TaAsO4 in Pc by ML-DFT-r2SCAN => maximum longitudinal phonon frequency at the Gamma point 933 cm^-1
O2 P2 Sr5 in Ima2, No. 46 by ML-r²SCAN+rVV10 => maximum longitudinal phonon frequency at the Gamma point 447 cm^-1